Machine-learning estimates, not calculations

- Pm-3m SrMg(100) on Fd-3m Ge(100): surrogate r²SCAN+rVV10 (remark: this method failed a lab check: work of separation) work of separation 2.79 J m-2
- film of MoSe₂ (0001) (P6₃/mmc) on ScF₃ (100) (Pm3̄m): surrogate r²SCAN+rVV10 work of separation 0.23 J m-2
- P63/mmc Ti3Al(0001) on I41/amd YPO4(110): surrogate r²SCAN+rVV10 (remark: this method failed a lab check: work of separation) work of separation 1.8 J m-2
- CuPd(110) on MgB2(10−11) (aluminium diboride structure): surrogate r²SCAN+rVV10 (remark: this method has passed no lab check, and failed one on pairs that react) work of separation 3.26 J m-2
- film of NdCd (110) (Pm3̄m) on Ag₃Sn (100) (Pmmn): surrogate r²SCAN+rVV10 work of separation 1.88 J m-2
- film of CoSi₂ (110) (Fm3̄m) on TaIr₃ (100) (Pm3̄m): surrogate r²SCAN+rVV10 work of separation 5.02 J m-2
- film of ZnWO₄ (110) (P2/c) on BaWO₄ (101) (I4₁/a): surrogate r²SCAN+rVV10 work of separation 0.75 J m-2
- film of Ir₂P (111) (Fm3̄m) on Mo₃Ga (111) (Pm3̄n): surrogate r²SCAN+rVV10 work of separation 5.12 J m-2
- film of YIr₂ (110) (Fd3̄m) on Li (100) (Im3̄m): surrogate r²SCAN+rVV10 work of separation 2.75 J m-2
- Fd-3m HfMo2(111) on P6/mmm ZrB2(0001): surrogate r²SCAN+rVV10 work of separation 7.8 J m-2
- film of NbN (100) (Fm3̄m) on MgH₂ (100) (P4₂/mnm): surrogate r²SCAN+rVV10 (remark: this method failed a lab check: work of separation) work of separation 1.32 J m-2
- K (110) coating on bismite-structured Bi₂O₃ (010): surrogate r²SCAN+rVV10 (remark: this method failed a lab check: a work of adhesion's change between two substrates) work of separation 0.7 J m-2
- film of NbN (101̄2) (P6̄m2) on Tl (0001) (P6₃/mmc): surrogate r²SCAN+rVV10 work of separation 2.16 J m-2
- film of TaN (100) (Fm3̄m) on MgF₂ (110) (P4₂/mnm): surrogate r²SCAN+rVV10 (remark: this method failed a lab check: work of separation) work of separation 1.15 J m-2
- film of In (101) (I4/mmm) on TiGa₃ (001) (I4/mmm): surrogate r²SCAN+rVV10 work of separation 1.92 J m-2
- film of Ru₂Si (010) (Pnma) on Pd (110) (Fm3̄m): surrogate r²SCAN+rVV10 work of separation 3.85 J m-2
- Al (111) coating on rock salt-structured BaO (110): surrogate r²SCAN+rVV10 (remark: this method failed a lab check: a work of adhesion's change between two substrates) work of separation 1.44 J m-2
- film of Mo₂B (211) (I4/mcm) on MoGe₂ (001) (Pnma): surrogate r²SCAN+rVV10 work of separation 4.02 J m-2
- Fm-3m LaSb(100) on P4/nmm BiOI(001): surrogate r²SCAN+rVV10 (remark: this method failed a lab check: work of separation) work of separation 0.29 J m-2
- film of Dy (0001) (P6₃/mmc) on MoB (001) (I4₁/amd): surrogate r²SCAN+rVV10 work of separation 3.78 J m-2
- Pm-3m FeCo(110) on P63/mmc Re(0001): surrogate r²SCAN+rVV10 work of separation 4.86 J m-2
- film of LaTe (100) (Fm3̄m) on Ni₅Ge₃ (110) (C2): surrogate r²SCAN+rVV10 work of separation 1.94 J m-2
- film of TiSi₂ (010) (Fddd) on Fe (110) (Im3̄m): surrogate r²SCAN+rVV10 work of separation 3.81 J m-2
- film of Ni₃P (110) (I4̄) on RuAs₂ (101) (Pnnm): surrogate r²SCAN+rVV10 (remark: this method failed a lab check: work of separation) work of separation 2.34 J m-2
- Fm-3m Co2FeAl(100) on F-43m InAs(100): surrogate r²SCAN+rVV10 (remark: this method failed a lab check: work of separation) work of separation 2.95 J m-2
- film of FeNi₃ (110) (Pm3̄m) on NiO (100) (Fm3̄m): surrogate r²SCAN+rVV10 (remark: this method failed a lab check: work of separation) work of separation 1.16 J m-2
- film of Nb₃Si (110) (P4₂/n) on Ti (101̄1) (P6₃/mmc): surrogate r²SCAN+rVV10 work of separation 4.45 J m-2
- CoAl (110) coating on Ti-ended 312 MAX-structured Ti₃SiC₂ (0001): surrogate r²SCAN+rVV10 (remark: this method has passed no lab check, and failed one on pairs that react) work of separation 4.67 J m-2
- Im-3m K(111) on Cmcm TaB(111): surrogate r²SCAN+rVV10 work of separation 1.05 J m-2
- Fm-3m PaAs(100) on Pnma CaSnO3(010): surrogate r²SCAN+rVV10 (remark: this method failed a lab check: work of separation) work of separation 2.99 J m-2
- film of Pb (100) (Fm3̄m) on KI (100) (Fm3̄m): surrogate r²SCAN+rVV10 (remark: this method failed a lab check: work of separation) work of separation 0.27 J m-2
- film of ZrS₂ (0001) (P3̄m1) on Ag₂GeS₃ (100) (Cmc2₁): surrogate r²SCAN+rVV10 work of separation 0.26 J m-2